Estimated by a model fitted to DFT

P4/mbm Mo3B2(201) on Fd-3m ZnFe2O4(110) was studied in surrogate r2SCAN+rVV10 (remark: this method failed a lab check: work of separation), where its separation work equals 2.54 J/m^2.

Fm-3m LaMg3(111) on Fm-3m Cu(100) was studied in surrogate r2SCAN+rVV10, where its separation work equals 2.32 J/m^2.

SnS(100) with a Mo(111) overlayer was studied in surrogate r2SCAN+rVV10 (remark: this method failed a lab check: work of separation), where its separation work equals 2.55 J/m^2.

Within surrogate r2SCAN+rVV10, HfPdSn(110) with a CaSO4(100) overlayer is found to have a separation work of 1.2 J/m^2.

Within surrogate r2SCAN+rVV10, Pm-3m VTc(100) on Pm-3m Ti3AlN(111) is found to have a separation work of 5.05 J/m^2.

Within surrogate r2SCAN+rVV10, YbHg(110) with a LaSe(100) overlayer is found to have a separation work of 1.23 J/m^2.

ZnGa2S4(100) with an Ag(100) overlayer was studied in surrogate r2SCAN+rVV10 (remark: this method failed a lab check: work of separation), where its separation work equals 0.81 J/m^2.

RhF3(0001) with an AlF3(10-11) overlayer was studied in surrogate r2SCAN+rVV10, where its separation work equals 1.07 J/m^2.